ML-HSE06 hybrid DFT gives interstitial H in Ca4Sb6Se19 (I23) (remark: further charges may be stable) a charge-state transition level (1+/0) referenced to the VBM of 1.24 eV. an ML model of a dielectric-dependent hybrid with spin–orbit coupling predicts that the PbTiO3/BaZrO3 heterojunction on a (001) KTaO3 substrate (remark: this method failed a lab check) has a CBM of BaZrO3 relative to PbTiO3 of 1.54 eV. ML-r2SCAN meta-GGA predicts that Ba2Au(PO4)2 (No. 12) (for T = 300 K) has a monoisotopic lattice thermal conductivity of 2.99 W m-1 K-1. ML-r2SCAN meta-GGA gives Cr3Ni2Ga3 (No. 189) a G of 68 GPa. ML-r2SCAN meta-GGA gives fischesserite Ag3AuSe2 (remark: without LO-TO splitting) a top zone-centre optical mode of 206 cm^-1. ML-DFT (PBEsol) gives GdNiAl4 (Cmcm) a room-temperature resistivity of 23.4 μΩ-cm. ML-r2SCAN+rVV10 with HSE06 band edges gives I4/mmm Mn2Au(001) on Pnma Sn2S3(101), fit 2 (remark: this method failed a lab check) a barrier height ΦBn of 0.57 eV. ML-HSE06 with spin–orbit coupling predicts that the InAs/Mg0.875Cd0.125Se heterojunction on a (001) GaAs0.3125Sb0.6875 substrate (remark: this method failed a lab check) has a VBM of InAs relative to Cd0.125Mg0.875Se of 1.67 eV. ML-r2SCAN meta-GGA gives Ca2Ni4InGa3 (No. 115) a K0 of 93 GPa. ML-r2SCAN meta-GGA predicts that La2Ni3ZnAs4 (No. 115) has a K0 of 112 GPa. ML-r2SCAN+rVV10 with HSE06 band edges predicts that Sn(100) on LiYF4(101) (scheelite structure) has a barrier height ΦBn of 4.06 eV. ML-r2SCAN meta-GGA predicts that an AuRe gate electrode on amorphous Al2O3 (remark: a learned potential made the glass; this method failed a lab check) has an effective metal work function of 4.68 eV. ML-r2SCAN+rVV10 predicts that monolayer SnS2 on Pt(100) has an energy per unit area to separate the interface into unrelaxed slabs of 2.75 J m-2. ML-DD-RSH-CAM gives Ca-site Li (Li(Ca)) in CaB4S7 (No. 31) (remark: further charges may be stable) a charge-state transition level (0/1-) referenced to the VBM of 0.58 eV. ML-r2SCAN+rVV10 predicts that ScVO4(100) [I41/amd] grown on TaNi2(110) [I4/mmm] (remark: this method failed a lab check) has a work of separation of 2.00 J m-2. ML-r2SCAN+U gives Sr3TiTaO7 (No. 44) a predicted band gap of 0.00 eV. ML-r2SCAN+U gives Mg3TiIn2Ni6SnO18 (No. 1) a formation energy from the elements of -1.84 eV/atom. ML-r2SCAN meta-GGA predicts that BaCa2MoN4(20-1) (No. 15) has a surface energy of 0.78 J m-2. ML-r2SCAN meta-GGA predicts that SrCuP (No. 187) (remark: without LO-TO splitting) has a top zone-centre optical mode of 264 cm^-1. ML-r2SCAN meta-GGA gives Ti6Al5Cu13Sn2Ge2 (Pmm2) a formation energy from the elements of -0.29 eV/atom. ML-r2SCAN meta-GGA gives a stack with a mixed oxide of barium (50%) and calcium (50%) between amorphous SiO2 and amorphous HfO2 (remark: a learned potential made the glass; this method failed a lab check; the HfO2 is largely crystalline) a ΔVth of -1.181 V. ML-HSE06 hybrid DFT gives Ba2SrO4 (P21/c) a high-frequency dielectric constant of 3.41. ML-r2SCAN meta-GGA predicts that the neutral O vacancy (V(O)) in Ba8ZrTi7O24 (No. 107) (O-rich) has an energy of formation of 5.25 eV. ML-r2SCAN meta-GGA predicts that MgZnNi4Te3Se3 (Cmm2) has a K0 of 55 GPa.